Estimated by a model fitted to DFT

[surrogate HSE06] monoclinic HfO2 in P21/c, substitutional niobium on the hafnium sublattice beside carbon replacing a hafnium atom (remark: shallow levels aren't counted): energy of the -2/-3 transition above the valence band top = 4.63 eV
[surrogate HSE06] zircon, ZrSiO4, Al on Si's site next to Nb on Zr's site: binding energy, neutral complex from neutral partners = 3.74 eV
[ML-predicted r2SCAN] WS2, interstitial Hf atom in the 0 charge state, bulk 2H: migration barrier = 1.56 eV
[ML-estimated HSE06] monoclinic ZrO2, nearest-neighbor pair of zinc substituting for zirconium and a Cd_Zr substitution (remark: shallow levels aren't counted): -2/-4 level, VBM-referenced = 1.86 eV
[ML-predicted HSE06] 4H-SiC in P63mc, Ti on Si's site next to interstitial vanadium (V, which isn't a vacancy): binding energy for E_F at midgap (> 0 is attractive) = 0.84 eV
[ML-predicted HSE06] β-Ga2O3 in C2/m, one W atom in place of a host Ga atom directly beside one P atom in place of a host O atom: binding energy associated with P_O(+4) + W_Ga(+3) → P_O–W_Ga(+7) = -2.61 eV
[ML-estimated HSE06] Hf0.5Zr0.5O2 in hafnia's polar orthorhombic form, with Hf and Zr in alternate (001) planes, nearest-neighbor pair of Li in place of one Zr atom and substitutional Be on the Zr sublattice: energy gain upon Be_Zr(0) + Li_Zr(-1) → Be_Zr–Li_Zr(-1) = 1.73 eV
[ML-predicted HSE06] cubic Sc2O3 in Ia-3, Fe occupying one Sc site in the first coordination shell of substitutional As on the O site (remark: shallow levels aren't counted): transition level above valence band (-1/-2) = 3.74 eV
[ML-estimated HSE06] alpha-Al2O3, single K atom replacing Al adjacent to substitutional Ga on the Al site (remark: shallow levels aren't counted): transition level for +1/0 relative to the VBM = 0.77 eV
[surrogate HSE06] germanium, O interstitial as a nearest neighbour of the Ca-on-Ge substitution: binding energy (positive if they attract) (Ca_Ge(-2) + O_i(0) → Ca_Ge–O_i(-2)) = 0.33 eV
[estimated r2SCAN] SiGe in F-43m, vanadium migration by the interstitial mechanism, ordered zinc-blende, charge +2: migration barrier = 1.47 eV
[ML-predicted HSE06] 3C-GaP, Sr_Ga-Zn_Ga complex (remark: shallow levels aren't counted): transition level above valence band (-1/-2) = 0.73 eV
[estimated HSE06] crystalline InGaZnO4, with Ga and Zn ordered in rows, B_In-V_In complex: binding energy of the -2 complex = 0.73 eV
[ML-estimated HSE06] zinc-blende GaAs, one S atom in place of a host As atom paired with one K atom in an interstitial position at nearest-neighbour distance (remark: shallow levels aren't counted): +2/0 transition level relative to the CBM (downward) = 0.21 eV
[surrogate HSE06] α-quartz SiO2 in P3221, Ba on Si's site next to P on Si's site (remark: shallow levels aren't counted): energy of the 0/-1 transition above the valence band top = 2.53 eV
[ML-estimated HSE06] bixbyite In2O3, Ni interstitial in the first coordination shell of an extra K atom between lattice sites: binding energy with the Fermi level at the conduction band's bottom = 0.08 eV
[ML-predicted HSE06] silicon, Au in place of one Si atom paired with a Ni interstitial (remark: shallow levels aren't counted): ε(0/-1) − E_V = 0.61 eV
[ML-HSE06] wurtzite GaN, interstitial Be paired with an O_i interstitial: stabilization energy of the pair in Be_i(+2) + O_i(-2) → Be_i–O_i(0) = 2.81 eV
[ML-HSE06] zinc-blende InP in F-43m, single Li interstitial and As at a site normally held by In on neighbouring sites: binding energy of the pair in charge state +3 = -0.63 eV
[ML-estimated r2SCAN] LiTaO3 in R3c, Pt migration by the interstitial mechanism, rhombohedral, charge +2: diffusion barrier = 2.22 eV
[ML-HSE06] hexagonal La2O3, nearest-neighbour configuration of a vacancy left by a missing La atom and Sn at a site normally held by La: pair binding energy at total charge -2 = 0.66 eV
[ML-HSE06] rutile GeO2, substitutional As on the O site next to one Sr atom in place of a host Ge atom: binding energy (positive if they attract) (As_O(-1) + Sr_Ge(-2) → As_O–Sr_Ge(-3)) = -0.78 eV
[estimated HSE06] wurtzite AlN in P63mc, complex of Na on the Al site and a Mn interstitial (remark: shallow levels aren't counted): E_C − ε(+3/+2) = 4.88 eV
[estimated r2SCAN] ZnO in P63mc, interstitially diffusing As with charge +5, wurtzite: migration barrier = 1.97 eV